These calculated values have been blurred a little, so none is exact

Crystal & Symmetry & Case & Theory & Pairing energy (energy cost of separating the pair) for neutral pair from neutral constituents [eV] \\
\hline
β-Si3N4 & P63/m & P on Si's site next to interstitial H & approximate DFT-HSE06 & 2.95 \\